Neural-network predictions (not first-principles results).

We ran an ML model of a dielectric-dependent hybrid with spin–orbit coupling on a SrTi0.5Hf0.5O3/calcium titanate heterostructure on a (001) BaZrO3 substrate (remark: this method failed a lab check) and found that its ΔE_c (CaTiO3 relative to SrHf0.5Ti0.5O3) is -0.83 eV.

When β-Al0.75In0.25GaO3/β-Al0.75Ga1.25O3 on β-Al0.25Ga1.75O3(010) is calculated with an ML model of a dielectric-dependent hybrid with spin–orbit coupling (remark: this method failed a lab check), the ΔE_c (β-Al0.75Ga1.25O3 relative to β-Al0.75In0.25GaO3) is 0.28 eV.

We ran an ML model of a dielectric-dependent hybrid with spin–orbit coupling on β-Al0.75In0.5Ga0.75O3/β-Al0.25In0.25Ga1.5O3 on β-In0.25Ga1.75O3(001) (remark: this method failed a lab check) and found that its ΔE_c (β-Al0.25In0.25Ga1.5O3 relative to β-Al0.75In0.5Ga0.75O3) is -0.09 eV.

We ran an ML model of a dielectric-dependent hybrid with spin–orbit coupling on KTaO3/Ba0.5Pb0.5TiO3 on GdScO3(001) (remark: this method failed a lab check) and found that its ΔE_c (Ba0.5Pb0.5TiO3 relative to KTaO3) is -0.25 eV.

We ran an ML model of a dielectric-dependent hybrid with spin–orbit coupling on a calcium titanate/yttrium orthoaluminate heterostructure on a (001) SrZr0.5Ti0.5O3 substrate (remark: this method failed a lab check) and found that its ΔE_c (YAlO3 relative to CaTiO3) is 2.80 eV.

When a lanthanum aluminate/Sr0.5Ba0.5TiO3 heterostructure on a (001) LaGaO3 substrate is calculated with an ML model of a dielectric-dependent hybrid with spin–orbit coupling (remark: this method failed a lab check), the ΔE_c (Ba0.5Sr0.5TiO3 relative to LaAlO3) is -1.90 eV.

We ran an ML model of a dielectric-dependent hybrid with spin–orbit coupling on β-Al0.5Ga1.5O3/β-Al0.25In0.25Ga1.5O3 on β-Al1.5Ga0.5O3(010) (remark: this method failed a lab check) and found that its ΔE_c (β-Al0.25In0.25Ga1.5O3 relative to β-Al0.5Ga1.5O3) is -0.59 eV.

When a KNb0.75Ta0.25O3/PbTi0.5Sn0.5O3 heterostructure on a (001) PbSnO3 substrate is calculated with an ML model of a dielectric-dependent hybrid with spin–orbit coupling (remark: this method failed a lab check), the ΔE_c (PbSn0.5Ti0.5O3 relative to KTa0.25Nb0.75O3) is 0.86 eV.

When a K0.5Ag0.5Nb0.5Sb0.5O3/strontium stannate heterostructure on a (001) KTaO3 substrate is calculated with an ML model of a dielectric-dependent hybrid with spin–orbit coupling (remark: this method failed a lab check), the ΔE_c (SrSnO3 relative to K0.5Ag0.5Nb0.5Sb0.5O3) is -0.18 eV.

When a β-Ga1.5In0.5O3/β-Al0.25In0.25Ga1.5O3 heterostructure on a (001) β-Al0.75In0.5Ga0.75O3 substrate is calculated with an ML model of a dielectric-dependent hybrid with spin–orbit coupling (remark: this method failed a lab check), the ΔE_c (β-Al0.25In0.25Ga1.5O3 relative to β-In0.5Ga1.5O3) is 0.28 eV.

When PbTiO3/SrZr0.5Ge0.5O3 on PbHfO3(001) is calculated with an ML model of a dielectric-dependent hybrid with spin–orbit coupling (remark: this method failed a lab check), the ΔE_c (SrZr0.5Ge0.5O3 relative to PbTiO3) is 2.55 eV.

When a β-AlGaO3/β-Al0.5In0.25Ga1.25O3 heterostructure on a (−201) β-Al0.5Ga1.5O3 substrate is calculated with an ML model of a dielectric-dependent hybrid with spin–orbit coupling (remark: this method failed a lab check), the ΔE_c (β-Al0.5In0.25Ga1.25O3 relative to β-AlGaO3) is -0.61 eV.

When a LaLu0.5Ga0.5O3/Y0.5La0.5LuO3 heterostructure on a (001) LaScO3 substrate is calculated with an ML model of a dielectric-dependent hybrid with spin–orbit coupling (remark: this method failed a lab check), the ΔE_c (La0.5Y0.5LuO3 relative to LaGa0.5Lu0.5O3) is 0.20 eV.

When a β-Ga1.5In0.5O3/β-Al0.5In0.25Ga1.25O3 heterostructure on a (010) β-Al0.25In0.25Ga1.5O3 substrate is calculated with an ML model of a dielectric-dependent hybrid with spin–orbit coupling (remark: this method failed a lab check), the ΔE_c (β-Al0.5In0.25Ga1.25O3 relative to β-In0.5Ga1.5O3) is 0.68 eV.

We ran an ML model of a dielectric-dependent hybrid with spin–orbit coupling on a strontium zirconate/BiYO3 heterostructure on a (001) PrScO3 substrate (remark: this method failed a lab check) and found that its ΔE_c (BiYO3 relative to SrZrO3) is -0.77 eV.

When a bismuth scandate/lead zirconate heterostructure on a (001) LaScO3 substrate is calculated with an ML model of a dielectric-dependent hybrid with spin–orbit coupling (remark: this method failed a lab check), the ΔE_c (PbZrO3 relative to BiScO3) is 0.03 eV.

When β-AlGaO3/β-Al0.75Ga1.25O3 on β-AlIn0.25Ga0.75O3(001) is calculated with an ML model of a dielectric-dependent hybrid with spin–orbit coupling (remark: this method failed a lab check), the ΔE_c (β-Al0.75Ga1.25O3 relative to β-AlGaO3) is -0.28 eV.

We ran an ML model of a dielectric-dependent hybrid with spin–orbit coupling on a BaTi0.5Hf0.5O3/Pb0.5Ba0.5TiO3 heterostructure on a (001) BaHf0.5Ti0.5O3 substrate (remark: this method failed a lab check) and found that its ΔE_c (Ba0.5Pb0.5TiO3 relative to BaHf0.5Ti0.5O3) is -0.80 eV.

When a strontium germanate/bismuth scandate heterostructure on a (001) KTaO3 substrate is calculated with an ML model of a dielectric-dependent hybrid with spin–orbit coupling (remark: this method failed a lab check), the ΔE_c (BiScO3 relative to SrGeO3) is 2.18 eV.

We ran an ML model of a dielectric-dependent hybrid with spin–orbit coupling on a La0.5Y0.5Al0.5Sc0.5O3/calcium stannate heterostructure on a (001) Ca0.5Pb0.5Zr0.5Ge0.5O3 substrate (remark: this method failed a lab check) and found that its ΔE_c (CaSnO3 relative to La0.5Y0.5Al0.5Sc0.5O3) is -2.46 eV.

We ran an ML model of a dielectric-dependent hybrid with spin–orbit coupling on a barium titanate/lead hafnate heterostructure on a (001) PrScO3 substrate (remark: this method failed a lab check) and found that its ΔE_c (PbHfO3 relative to BaTiO3) is 0.62 eV.

When a lanthanum scandate/barium titanate heterostructure on a (001) NdScO3 substrate is calculated with an ML model of a dielectric-dependent hybrid with spin–orbit coupling (remark: this method failed a lab check), the ΔE_c (BaTiO3 relative to LaScO3) is -2.79 eV.

We ran an ML model of a dielectric-dependent hybrid with spin–orbit coupling on a strontium hafnate/PbSn0.25Zr0.75O3 heterostructure on a (001) PrScO3 substrate (remark: this method failed a lab check) and found that its ΔE_c (PbZr0.75Sn0.25O3 relative to SrHfO3) is -2.00 eV.

We ran an ML model of a dielectric-dependent hybrid with spin–orbit coupling on a β-Al1.5In0.25Ga0.25O3/β-Al1.25In0.25Ga0.5O3 heterostructure on a (−201) β-Al0.75Ga1.25O3 substrate (remark: this method failed a lab check) and found that its ΔE_c (β-Al1.25In0.25Ga0.5O3 relative to β-Al1.5In0.25Ga0.25O3) is -0.24 eV.